Machine-learning estimates, not calculations

Calculations on the D8m W₅Si₃ (110)/cubic Rb₂PtCl₆ (110) interface with ML-predicted r2SCAN+rVV10 (remark: this method failed a lab check: work of separation) yield an ideal work of separation of 1.12 J/m^2.